Estimates for ideal, clean interfaces

Compound	Method	Remark	Work of separation W_sep [J/m2]
cubic Ta(110) on a cubic LiZnP(110) substrate	estimated r²SCAN+rVV10	this method failed a lab check: work of separation	2.6